Machine-learning estimates, not calculations

{"compound": "Pm-3n Nb3Pt(111) on P-3m1 MgBr2(0001)", "method": "ML-r2SCAN+rVV10", "remark": "this method failed a lab check: work of separation", "separation work [J/m²]": 0.52}
{"compound": "cubic Ag(111)/cubic Cs₂PbCl₆(100) stack", "method": "ML-r2SCAN+rVV10", "remark": "this method failed a lab check: work of separation", "separation work [J/m²]": 0.27}
{"compound": "Pm-3m MgPd(111) on R-3m RbErO2(10-14)", "method": "ML-r2SCAN+rVV10", "remark": "this method failed a lab check: work of separation", "separation work [J/m²]": 0.98}
{"compound": "monoclinic Pd₇Se₂(001)/cubic LaN(100) stack", "method": "ML-r2SCAN+rVV10", "remark": "this method failed a lab check: work of separation", "separation work [J/m²]": 2.17}
{"compound": "tetragonal ZrO₂(001)/tetragonal CaHI(001) stack", "method": "ML-r2SCAN+rVV10", "separation work [J/m²]": 0.23}
{"compound": "hexagonal Ta₃AlC₂(0001)/tetragonal NbBO₄(100) stack", "method": "ML-r2SCAN+rVV10", "remark": "this method failed a lab check: work of separation", "separation work [J/m²]": 2.63}
{"compound": "tetragonal Nb₃B₂(110)/cubic ScNi₂(100) stack", "method": "ML-r2SCAN+rVV10", "separation work [J/m²]": 4.24}
{"compound": "cubic YPd₃(100)/tetragonal Ti₅Te₄(110) stack", "method": "ML-r2SCAN+rVV10", "separation work [J/m²]": 1.97}
{"compound": "Pbca ZnSb(010) on P4/nmm PrOI(001)", "method": "ML-r2SCAN+rVV10", "separation work [J/m²]": 0.18}
{"compound": "trigonal Co₂AlSi₂(0001)/tetragonal Ti₅Si₄(100) stack", "method": "ML-r2SCAN+rVV10", "separation work [J/m²]": 3.5}
{"compound": "Pm-3m HfRu(110) on Pnma SrCaSi(001)", "method": "ML-r2SCAN+rVV10", "remark": "this method failed a lab check: work of separation", "separation work [J/m²]": 1.91}
{"compound": "cubic CuAu₃(110)/cubic GaAs(110) stack", "method": "ML-r2SCAN+rVV10", "remark": "this method failed a lab check: work of separation", "separation work [J/m²]": 1.67}
{"compound": "hexagonal Hf₅Ge₃(101̄0)/orthorhombic PtSi(101) stack", "method": "ML-r2SCAN+rVV10", "separation work [J/m²]": 3.81}
{"compound": "hexagonal Os(0001)/TiSi₂(010) (Fddd) stack", "method": "ML-r2SCAN+rVV10", "separation work [J/m²]": 4.94}
{"compound": "hexagonal La(0001)/rhombohedral CaCO₃(0001) stack", "method": "ML-r2SCAN+rVV10", "remark": "this method failed a lab check: work of separation", "separation work [J/m²]": 0.83}
{"compound": "P63/mmc WS2(0001) on Pnma MgB4(001)", "method": "ML-r2SCAN+rVV10", "separation work [J/m²]": 0.59}
{"compound": "tetragonal SrGa₄(112)/orthorhombic YCuS₂(100) stack", "method": "ML-r2SCAN+rVV10", "remark": "this method failed a lab check: work of separation", "separation work [J/m²]": 0.67}
{"compound": "trigonal PtSe₂(0001)/orthorhombic Ga(100) stack", "method": "ML-r2SCAN+rVV10", "separation work [J/m²]": 0.58}
{"compound": "hexagonal Ti₃SiC₂(0001)/tetragonal Cu₂WS₄(001) stack", "method": "ML-r2SCAN+rVV10", "remark": "this method failed a lab check: work of separation", "separation work [J/m²]": 2.71}
{"compound": "orthorhombic Li₂PdO₂(001)/orthorhombic Sr₂GeSe₄(010) stack", "method": "ML-r2SCAN+rVV10", "separation work [J/m²]": 0.53}
{"compound": "tetragonal RuO₂(101)/hexagonal Mo₂GaC(0001) stack", "method": "ML-r2SCAN+rVV10", "separation work [J/m²]": 4.48}
{"compound": "hexagonal Mg(0001)/cubic ZrMo₂(110) stack", "method": "ML-r2SCAN+rVV10", "separation work [J/m²]": 2.47}
{"compound": "P63/mmc Nb2GaC(0001) on Fm-3m Al(110)", "method": "ML-r2SCAN+rVV10", "separation work [J/m²]": 3.7}
{"compound": "rhombohedral Cr₂O₃(0001)/cubic Na₂Te(111) stack", "method": "ML-r2SCAN+rVV10", "separation work [J/m²]": 1.54}
{"compound": "rhombohedral RbDyO₂(101̄4)/cubic K₃AuO(110) stack", "method": "ML-r2SCAN+rVV10", "separation work [J/m²]": 0.43}
{"compound": "hexagonal WN(0001)/cubic Co₂MnSn(111) stack", "method": "ML-r2SCAN+rVV10", "separation work [J/m²]": 5.87}
{"compound": "Sr-terminated orthorhombic perovskite-structured SrSnO₃(010) covered by Ba(110)", "method": "ML-r2SCAN+rVV10", "remark": "this method failed a lab check: a work of adhesion's change between two substrates", "ideal work of separation (W_sep) [J/m²]": 1.07}
{"compound": "cubic MgAg(100)/tetragonal Ba₂HfS₄(001) stack", "method": "ML-r2SCAN+rVV10", "remark": "this method failed a lab check: work of separation", "separation work [J/m²]": 0.8}
{"compound": "Pnma CaTiO3(100) on Fd-3m Si(110)", "method": "ML-r2SCAN+rVV10", "separation work [J/m²]": 1.96}
{"compound": "cubic V₃Sb(100)/hexagonal TaB₂(101̄2) stack", "method": "ML-r2SCAN+rVV10", "separation work [J/m²]": 4.16}
{"compound": "orthorhombic CaSO₄(001)/cubic Cs₂SnCl₆(111) stack", "method": "ML-r2SCAN+rVV10", "separation work [J/m²]": 0.24}
{"compound": "cubic DyH₂(110)/orthorhombic Sr₂Sn(100) stack", "method": "ML-r2SCAN+rVV10", "remark": "this method failed a lab check: work of separation", "separation work [J/m²]": 0.94}